Within ML-r²SCAN, a Ca₁₃Rh₂(103̄) slab (P1̄) is found to have a work function of 2.83 eV.
Within ML-HSE06, S on As's site in CaGa2As2 (R-3m) (remark: further charges may be stable) is found to have a transition level above valence band (+1/0) of 0.37 eV.
Within ML-r2SCAN+rVV10 with HSE06 band edges, the cubic NaF (100)/cubic Cu₃TaSe₄ (110) interface is found to have a valence offset (film less substrate) of -4.26 eV.
A Na self-interstitial in NaTi₃O₈ (P2₁/c) was studied in ML-DD-RSH-CAM (remark: further charges may be stable), where its transition level above valence band (+1/0) equals 3.54 eV.
A Co substitutional on Rh in Sc₃RhO₆ (R3̄) was studied in an ML model of the study of a defect (r2SCAN, against HSE06's band edges, with one trapped carrier's self-interaction removed) (remark: further charges may be stable), where its defect's formation energy in mid-gap, under the growth that favours it equals -0.08 eV.
Sc2MnIn6S13 (Fd-3m) was studied in ML-r²SCAN (remark: without LO-TO splitting), where its highest zone-center phonon frequency equals 358 cm⁻¹.
Within ML-r2SCAN+U, the (22-1) surface of CaFeSi2O6 (C2/c) is found to have a surface energy of 1.01 J/m².
crystalline Zr₃WC₄/ZrO₂ was studied in ML-r²SCAN (remark: a learned potential made the glass; this method failed a lab check), where its effective work function equals 3.96 eV.
Li (110) on rock salt-structured KCl (001) was studied in ML-r2SCAN+rVV10 with HSE06 band edges, where its electron barrier equals 1.14 eV.
Ba₁₀Sn₄Rh₇ (P6̄2c) was studied in ML-r²SCAN, where its bulk modulus equals 35.6 GPa.
Within ML-HSE06, As2Se2O (Cm) is found to have an electronic permittivity of 9.0.
The (11-20) surface of Zn2InAlS5 (P3m1) (from the bulk band edges) was studied in ML-HSE06, where its ionization potential equals 6.24 eV.